Estimates from a network trained on simulations for possibly hypothetical materials (not calculations).

junction between Si1−xGex (x = 0.40625) and Si1−xGex (x = 0.21875), strained to Si0.03Ge0.97 (001); ML-HSE06+SOC (remark: this method failed a lab check); hole barrier from the first layer into the second: 0.09 eV
Zn0.0625Cd0.9375Te/CdS0.1875Te0.8125 on CdTe(001); ML-HSE06+SOC (remark: this method failed a lab check); hole barrier from the first layer into the second: 0.05 eV
junction between AlAs and Al0.0625Ga0.9375As0.6875P0.3125, strained to GaAs (001); ML-HSE06+SOC (remark: this method failed a lab check); hole barrier from the first layer into the second: -0.46 eV
MgS0.4375Te0.5625/In0.3125Al0.6875As on GaSb(001); ML-HSE06+SOC (remark: this method failed a lab check); hole barrier from the first layer into the second: -0.87 eV
GaSb/In0.6875Al0.3125As0.75Sb0.25 on InAs0.0625P0.9375(001); ML-HSE06+SOC (remark: this method failed a lab check); hole barrier from the first layer into the second: 0.61 eV
Si/GaAs0.9375P0.0625 on Si0.25Ge0.75(001); ML-HSE06+SOC (remark: this method failed a lab check); hole barrier from the first layer into the second: -0.12 eV
junction between Al0.75Ga0.25As0.5P0.5 and InxAl1−xP (x = 0.3125), strained to GaAs (110); ML-HSE06+SOC (remark: this method failed a lab check); hole barrier from the first layer into the second: 0.23 eV
junction between In0.125Al0.875As0.25Sb0.75 and InAs1−xPx (x = 0.1875), strained to InAs0.75P0.25 (001); ML-HSE06+SOC (remark: this method failed a lab check); hole barrier from the first layer into the second: 0.25 eV